Surrogate-model predictions

α-quartz SiO2, interstitial Sr atom in charge state +2 | estimated r2SCAN | migration energy 0.4 eV
zinc-blende GaP, S interstitial, q = 0 | estimated r2SCAN | kinetic barrier to long-range diffusion 1.01 eV